Estimates, from a fitted model

Table. ML-estimated c lattice parameter [Å].
RbCaAuF₆ [P3̄1c, #163]: 8.4
NiRu₂N₂ [P3̄m1, #164]: 6.5
Ba₂MnSi₁.₅Ag₁.₈₅₄Te₀.₅O₂ [I4/mmm, #139]: 20.6
Al₀.₃₁Fe₀.₉₈₁Si₁.₆₉ [P4/mmm, #123]: 9.1
K4Mn2PdF12 [I41/amd]: 9.7
Sm₁.₄CoPb₀.₆O₄ [I4/mmm, #139]: 14.4
Mg₀.₈Co₀.₂Mn₂O₄ [I4₁/amd, #141]: 9.7
Cs₂ZnF₄ [I4/mmm, #139]: 16.5
Y0.82Bi0.18PSe4 [I41/amd]: 13.9
Mg₅Si₆Al₁₇Fe₄ [P4/mmm, #123]: 6.8
LiNiFeCl₆ [P4₂/mnm, #136]: 13.0
Mg₃GeC [I4/mcm, #140]: 8.6
Sr₃Ni₂ [R3̄, #148]: 14.8
Pr₃ZnBi₅ [P6₃/mcm, #193]: 6.0
TeNiC₂ [P4/nmm, #129]: 9.1
ScAlB2O6 [R-3]: 15.0